Rough figures, taken from calculations and perturbed at random

At the approximate HSE06 level, one Bi atom in place of a host Si atom immediately neighbouring the P-on-Si substitution in silicon shows a binding energy (attraction positive) for Bi_Si(0) + P_Si(+1) + e⁻ → Bi_Si–P_Si(0) of 0.39 eV.

According to approximate HSE06, the C_N-O_N complex in β-Si3N4 has a binding energy with the Fermi level at mid-gap of 0.96 eV.

According to approximate HSE06, the nearest-neighbour pair of the Be_Ga substitutional defect and an extra F atom between lattice sites in wurtzite GaN (P63mc) (remark: Be_Ga–F_i can rearrange into a lower defect; F_i can rearrange into a lower defect) has a complex binding energy with E_F at the conduction band's bottom of -0.93 eV.

At the approximate HSE06 level, a complex of substitutional nitrogen on the boron sublattice and silicon in place of one boron atom in h-BN (remark: the host may rearrange around N_B–Si_B(0)) shows a pair binding energy at total charge 0 of 0.39 eV.

According to approximate HSE06, a single N atom replacing O in the first coordination shell of substitutional C on the Al site in α-Al2O3 has an energy released by the reaction C_Al(-1) + N_O(-1) → C_Al–N_O(-2) of 2.11 eV.

At the approximate HSE06 level, a complex of an Al atom occupying a Si site and interstitial Li in α-quartz SiO2 (P3221) shows a binding energy (positive if they attract) (Al_Si(-1) + Li_i(+1) → Al_Si–Li_i(0)) of 1.52 eV.

According to approximate HSE06, the first-neighbour pair formed by an interstitial Cu atom and the Al-on-Hf substitution in monoclinic HfO2 (P21/c) has a binding energy (positive if they attract) (Al_Hf(0) + Cu_i(+2) → Al_Hf–Cu_i(+2)) of 1.59 eV.

At the approximate HSE06 level, the 1NN complex of the Y monovacancy with Zr on the Y sublattice in cubic Y2O3 (Ia-3) (remark: the host may rearrange around Zr_Y–v_Y(+2); the host may rearrange around v_Y(+1)) shows an association energy for Zr_Y(+1) + v_Y(+1) → Zr_Y–v_Y(+2) of 0.15 eV.

At the approximate HSE06 level, Ga on In's site next to Ga on In's site in cubic In2O3 shows a binding energy associated with Ga_In(0) + Ga_In(0) → Ga_In–Ga_In(0) of -0.37 eV.

At the approximate HSE06 level, Hf substituting for Zr next to Ta at a site normally held by Zr in monoclinic ZrO2 (P21/c) shows a binding energy (positive if they attract) (between neutral defects) of 0.16 eV.

At the approximate HSE06 level, a complex of substitutional B on the Si sublattice and Ti replacing a Hf atom in hafnon, HfSiO4 shows a binding energy in the neutral charge state of 0.12 eV.

According to approximate HSE06, the H_i defect with the Sr-on-La substitution as its nearest neighbour in hexagonal La2O3 (remark: the host may rearrange around Sr_La–H_i(+1); the host may rearrange around Sr_La(+1)) has a Fermi-level-dependent binding energy at the host's own trapped hole's level of 0.32 eV.

At the approximate HSE06 level, the first-neighbour pair formed by Mg occupying one Hf site and the N-on-O substitution in Hf0.5Zr0.5O2 in hafnia's polar orthorhombic form, with Hf and Zr in alternate (001) planes shows an association energy for Mg_Hf(-2) + N_O(+1) → Mg_Hf–N_O(-1) of 0.52 eV.

According to approximate HSE06, a Ca_La substitution paired with Sr in place of one La atom in rhombohedral perovskite LaAlO3 has a pair binding energy at total charge -1 of 0.07 eV.

At the approximate HSE06 level, Se at a site normally held by As next to substitutional Zn on the Ga site in zinc-blende GaAs (F-43m) shows a neutral-state association energy of 1.79 eV.

At the approximate HSE06 level, a nearest-neighbor pair of N at an O site and In at a Ga site in β-Ga2O3 shows a stabilization energy of the pair in In_Ga(0) + N_O(-1) → In_Ga–N_O(-1) of -0.56 eV.

According to approximate HSE06, an extra, interstitial O atom beside Ga substituting for Zn in crystalline InGaZnO4, with Ga and Zn ordered in rows has a binding energy (positive if they attract) (between neutral defects) of 0.12 eV.

According to approximate HSE06, B on C's site next to N on C's site in 3C-SiC has a pair binding energy (B_C(-1) + N_C(+1) → B_C–N_C(0)) of 0.64 eV.

At the approximate HSE06 level, an empty S lattice site directly beside N substituting for S in molybdenite (MoS2) (P63/mmc) shows a binding energy of the neutral pair of 1.01 eV.

At the approximate HSE06 level, Mg substituting for In next to substitutional N on the P sublattice in zinc-blende InP shows an equilibrium binding energy at the conduction band's bottom of 0.38 eV.

At the approximate HSE06 level, the Li_Be-V_Be pair in wurtzite BeO (P63mc) (remark: Li_Be–v_Be can rearrange into a lower defect) shows an energy gain upon Li_Be(-1) + v_Be(-2) → Li_Be–v_Be(-3) of -1.32 eV.